{"compound": "non-crystalline SnO2–GeO2–WO3 (65 mol% SnO2, 19 mol% GeO2, 16 mol% WO3)", "method": "ML-r²SCAN with HSE06's shift", "remark": "a learned potential made the glass; this method failed a lab check", "estimated Tauc gap [eV]": 3.28}
{"compound": "GeS monolayer contacted by NiSi2 (110)", "method": "ML-r²SCAN+rVV10", "unrelaxed work of separation [J/m²]": 0.62}
{"compound": "β-Al0.5In0.25Ga1.25O3/β-Ga0.5Al1.5O3 on β-Ga2O3(001)", "method": "an ML model of a dielectric-dependent hybrid with spin–orbit coupling", "remark": "this method failed a lab check", "electron barrier from the first layer into the second [eV]": 1.07}
{"compound": "β-Al0.25In0.5Ga1.25O3/β-Ga1.75Al0.25O3 on β-Ga2O3(001)", "method": "an ML model of a dielectric-dependent hybrid with spin–orbit coupling", "remark": "this method failed a lab check", "electron barrier from the first layer into the second [eV]": 0.39}